Task: estimate the ML-r²SCAN with HSE06's shift result for a-Ta-Hf-Al-O (cation ratio Ta:Hf:Al = 41:37:22) (remark: a learned potential made the glass; this method failed a lab check).
Answer: estimated Tauc-plot optical bandgap 4.90 eV

Q: What does ML-r²SCAN with HSE06's shift give for amorphous germanium-arsenic-tellurium-selenium (21 at.% Ge, 21 at.% As, 44 at.% Te and 14 at.% Se) (remark: a learned potential made the glass; this method failed a lab check)?
A: The estimated Tauc-plot optical bandgap is 0.77 eV.

Q: What does ML-r²SCAN with HSE06's shift give for amorphous Ge29As32Se39 (remark: a learned potential made the glass; this method failed a lab check)?
A: The estimated Tauc-plot optical bandgap is 1.06 eV.

Task: estimate the ML-r²SCAN with HSE06's shift result for a-Ga-La-Si-O (cation ratio Ga:La:Si = 43:40:17) (remark: a learned potential made the glass; this method failed a lab check).
Answer: estimated Tauc-plot optical bandgap 5.07 eV

Q: What does ML-r²SCAN with HSE06's shift give for amorphous Ti-doped Nb2O5 (19 cation % Ti) (remark: a learned potential made the glass; this method failed a lab check)?
A: The estimated Tauc-plot optical bandgap is 4.12 eV.

Task: estimate the ML-r²SCAN with HSE06's shift result for amorphous Ti/Al-doped SiO2 (15 cation % Ti and 6 cation % Al) (remark: a learned potential made the glass; this method failed a lab check).
Answer: estimated Tauc-plot optical bandgap 4.86 eV

Task: estimate the ML-r²SCAN with HSE06's shift result for a-Ti-Al-Ge-O (cation ratio Ti:Al:Ge = 55:40:5) (remark: a learned potential made the glass; this method failed a lab check).
Answer: estimated Tauc-plot optical bandgap 4.17 eV

Task: estimate the ML-r²SCAN with HSE06's shift result for a-Hf-Y-Al-O (cation ratio Hf:Y:Al = 75:20:5) (remark: a learned potential made the glass; this method failed a lab check).
Answer: estimated Tauc-plot optical bandgap 5.52 eV

Task: estimate the ML-r²SCAN with HSE06's shift result for a-Si25.9Al6.7Y6.7O38.9N21.9 (remark: a learned potential made the glass; this method failed a lab check).
Answer: estimated Tauc-plot optical bandgap 4.98 eV

Task: estimate the ML-r²SCAN with HSE06's shift result for a-Pb-Ti-O (cation ratio Pb:Ti = 60:40) (remark: a learned potential made the glass; this method failed a lab check).
Answer: estimated Tauc-plot optical bandgap 3.34 eV

Task: estimate the ML-r²SCAN with HSE06's shift result for amorphous Al/P-doped SiO2 (14 cation % Al and 8 cation % P) (remark: a learned potential made the glass; this method failed a lab check).
Answer: estimated Tauc-plot optical bandgap 7.37 eV

Q: What does ML-r²SCAN with HSE06's shift give for amorphous silicon-tellurium-sulfur (28 at.% Si, 14 at.% Te and 58 at.% S) (remark: a learned potential made the glass; this method failed a lab check)?
A: The estimated Tauc-plot optical bandgap is 1.89 eV.

Task: estimate the ML-r²SCAN with HSE06's shift result for amorphous silicon-tellurium-selenium (37 at.% Si, 34 at.% Te and 29 at.% Se) (remark: a learned potential made the glass; this method failed a lab check).
Answer: estimated Tauc-plot optical bandgap 1.63 eV

Q: What does ML-r²SCAN with HSE06's shift give for a-Ta-Bi-Ti-O (cation ratio Ta:Bi:Ti = 46:41:13) (remark: a learned potential made the glass; this method failed a lab check)?
A: The estimated Tauc-plot optical bandgap is 3.98 eV.

Q: What does ML-r²SCAN with HSE06's shift give for a-Hf-Ti-Ta-O (cation ratio Hf:Ti:Ta = 62:24:14) (remark: a learned potential made the glass; this method failed a lab check)?
A: The estimated Tauc-plot optical bandgap is 4.35 eV.

Task: estimate the ML-r²SCAN with HSE06's shift result for amorphous indium-arsenic-selenium (12 at.% In, 16 at.% As and 72 at.% Se) (remark: a learned potential made the glass; this method failed a lab check).
Answer: estimated Tauc-plot optical bandgap 1.40 eV

Q: What does ML-r²SCAN with HSE06's shift give for amorphous Hf61Ba39 oxynitride with 85% N (remark: a learned potential made the glass; this method failed a lab check)?
A: The estimated Tauc-plot optical bandgap is 2.75 eV.

Q: What does ML-r²SCAN with HSE06's shift give for amorphous La51Ba31Bi18 oxide (remark: a learned potential made the glass; this method failed a lab check)?
A: The estimated Tauc-plot optical bandgap is 3.45 eV.

Task: estimate the ML-r²SCAN with HSE06's shift result for a-Al24.8Hf9.8Si6.1O39.7N19.6 (remark: a learned potential made the glass; this method failed a lab check).
Answer: estimated Tauc-plot optical bandgap 4.39 eV

Q: What does ML-r²SCAN with HSE06's shift give for amorphous aluminum-germanium-tellurium (53 at.% Al, 22 at.% Ge and 25 at.% Te) (remark: a learned potential made the glass; this method failed a lab check)?
A: The estimated Tauc-plot optical bandgap is 1.20 eV.

Task: estimate the ML-r²SCAN with HSE06's shift result for amorphous yttrium-arsenic-tellurium (31 at.% Y, 49 at.% As and 20 at.% Te) (remark: a learned potential made the glass; this method failed a lab check).
Answer: estimated Tauc-plot optical bandgap 1.54 eV

Q: What does ML-r²SCAN with HSE06's shift give for amorphous Hf72Lu18W10 oxide (remark: a learned potential made the glass; this method failed a lab check)?
A: The estimated Tauc-plot optical bandgap is 4.35 eV.

Task: estimate the ML-r²SCAN with HSE06's shift result for amorphous Si96Co4 oxide (remark: a learned potential made the glass; this method failed a lab check).
Answer: estimated Tauc-plot optical bandgap 6.25 eV

Q: What does ML-r²SCAN with HSE06's shift give for amorphous silicon-tellurium-selenium (13 at.% Si, 62 at.% Te and 25 at.% Se) (remark: a learned potential made the glass; this method failed a lab check)?
A: The estimated Tauc-plot optical bandgap is 0.75 eV.